Machine-learning estimates, not calculations

{"formula": "BaSiN2(010) covered by strontium titanate (110)", "xc": "ML-r²SCAN+rVV10", "work of separation [J/m²]": 0.6}
{"formula": "P6/mmm YCo5(11-21) on P6/mmm FeSn(0001)", "xc": "ML-r²SCAN+rVV10", "work of separation [J/m²]": 3.36}
{"formula": "tantalum diantimonide (001) covered by Ir4Si5(001)", "xc": "ML-r²SCAN+rVV10", "work of separation [J/m²]": 3.03}
{"formula": "cubic cadmium selenide (110) covered by lead(110)", "xc": "ML-r²SCAN+rVV10", "remark": "this method failed a lab check: work of separation", "work of separation [J/m²]": 0.53}
{"formula": "P6/mmm LaCu2(10-11) on P4/mmm FePt(001)", "xc": "ML-r²SCAN+rVV10", "work of separation [J/m²]": 3.56}
{"formula": "cesium(110) covered by PdCoO2(0001)", "xc": "ML-r²SCAN+rVV10", "work of separation [J/m²]": 2.35}
{"formula": "chromium aluminum carbide (0001) covered by Ta2Ni(110)", "xc": "ML-r²SCAN+rVV10", "work of separation [J/m²]": 5.7}
{"formula": "zinc metatitanate (0001) covered by α-W(110)", "xc": "ML-r²SCAN+rVV10", "remark": "this method failed a lab check: work of separation", "work of separation [J/m²]": 1.66}
{"formula": "tungsten disulfide (0001) covered by TaNi2(001)", "xc": "ML-r²SCAN+rVV10", "remark": "this method failed a lab check: work of separation", "work of separation [J/m²]": 1.4}
{"formula": "germanium(111) covered by thorium(IV) nitride (01-15)", "xc": "ML-r²SCAN+rVV10", "work of separation [J/m²]": 1.79}
{"formula": "Ti4O5(101) covered by tantalum diantimonide (10-1)", "xc": "ML-r²SCAN+rVV10", "work of separation [J/m²]": 2.03}
{"formula": "Pm-3m TmMg(100) on Pm-3m MgPd(100)", "xc": "ML-r²SCAN+rVV10", "work of separation [J/m²]": 3.29}
{"formula": "V3Ge(111) covered by arsenic(0001)", "xc": "ML-r²SCAN+rVV10", "work of separation [J/m²]": 3.16}
{"formula": "lanthanum copper oxyselenide (100) covered by magnesium(10-11)", "xc": "ML-r²SCAN+rVV10", "remark": "this method failed a lab check: work of separation", "work of separation [J/m²]": 0.99}
{"formula": "I4/mcm CoSn2(101) on Cmcm CrB(010)", "xc": "ML-r²SCAN+rVV10", "work of separation [J/m²]": 3}
{"formula": "SrMg2Bi2(0001) covered by ditantalum nitride (11-2-1)", "xc": "ML-r²SCAN+rVV10", "remark": "this method failed a lab check: work of separation", "work of separation [J/m²]": 1.53}
{"formula": "film of molybdenum(110) on PtCoO2(11−20) (delafossite type)", "xc": "ML-r²SCAN+rVV10", "remark": "this method has passed no lab check, and failed one on pairs that react", "work of separation [J/m²]": 3.88}
{"formula": "germanium difluoride (100) covered by titanium(0001)", "xc": "ML-r²SCAN+rVV10", "remark": "this method failed a lab check: work of separation", "work of separation [J/m²]": 2.83}
{"formula": "Li2PdO2(011) covered by tantalum nitride (10-10) (P-62m)", "xc": "ML-r²SCAN+rVV10", "remark": "this method failed a lab check: work of separation", "work of separation [J/m²]": 3.14}
{"formula": "niobium(110) covered by dicobalt silicide (100)", "xc": "ML-r²SCAN+rVV10", "work of separation [J/m²]": 5.13}
{"formula": "Sb2Te(0001) covered by tetragonal molybdenum dioxide (101)", "xc": "ML-r²SCAN+rVV10", "work of separation [J/m²]": 0.74}
{"formula": "P-3m1 CaI2(0001) on R-3m SnSb2Te4(0001)", "xc": "ML-r²SCAN+rVV10", "work of separation [J/m²]": 0.21}
{"formula": "HoNiSb(110) covered by rubidium chloride (100)", "xc": "ML-r²SCAN+rVV10", "work of separation [J/m²]": 0.52}
{"formula": "Fm-3m Al(111) on P-3m1 ZrTe2(0001)", "xc": "ML-r²SCAN+rVV10", "work of separation [J/m²]": 0.56}